Cd<sub>3</sub>P<sub>2</sub>F (C2/c) was studied in ML-r2SCAN+rVV10, where its E<sub>CB2</sub> − E<sub>CB1</sub> equals 0.60 eV.

Within ML-r2SCAN+rVV10, C<sub>14</sub>H<sub>18</sub>Br<sub>2</sub>N<sub>2</sub>Pd (P-1) is found to have an E<sub>CB2</sub> − E<sub>CB1</sub> of 0.14 eV.

Within ML-r2SCAN+rVV10, Cr<sub>2</sub>SrBa<sub>2</sub>SiSe<sub>8</sub> (P-1) is found to have an E<sub>CB2</sub> − E<sub>CB1</sub> of 0.11 eV.

AlAg21Rh8F48 (P63mc) was studied in ML-DFT (r2SCAN), where its E<sub>CB2</sub> − E<sub>CB1</sub> equals 0.12 eV.

Rb<sub>3</sub>BiV<sub>2</sub>O<sub>8</sub> (P-3m1) was studied in ML-DFT (r2SCAN), where its E<sub>CB2</sub> − E<sub>CB1</sub> equals 0.04 eV.

TiH<sub>7</sub>N<sub>7</sub>O<sub>4</sub> (Pc) was studied in ML-r2SCAN+rVV10, where its E<sub>CB2</sub> − E<sub>CB1</sub> equals 0.00 eV.

Within ML-r2SCAN+rVV10, Cd<sub>3</sub>SrBa<sub>2</sub>Sb<sub>3</sub>H<sub>3</sub> (I4<sub>1</sub>md) is found to have an E<sub>CB2</sub> − E<sub>CB1</sub> of 0.42 eV.

Within ML-DFT (r2SCAN), RhLiRb<sub>2</sub>H<sub>6</sub> (P-3m1) is found to have an E<sub>CB2</sub> − E<sub>CB1</sub> of 0.68 eV.

Within ML-r2SCAN+rVV10, TlYGeTe4 (P21/m) is found to have an E<sub>CB2</sub> − E<sub>CB1</sub> of 0.35 eV.

BiAgK<sub>2</sub>F<sub>6</sub> (Fm-3m) was studied in ML-DFT (r2SCAN), where its E<sub>CB2</sub> − E<sub>CB1</sub> equals 1.52 eV.

Cu2MgGeTe4 (I-42m) was studied in ML-r2SCAN+rVV10, where its E<sub>CB2</sub> − E<sub>CB1</sub> equals 1.35 eV.

Within ML-r2SCAN+rVV10, C<sub>24</sub>H<sub>10</sub>Cr<sub>2</sub>F<sub>4</sub>O<sub>10</sub>Cs<sub>2</sub> (P-1) is found to have an E<sub>CB2</sub> − E<sub>CB1</sub> of 0.02 eV.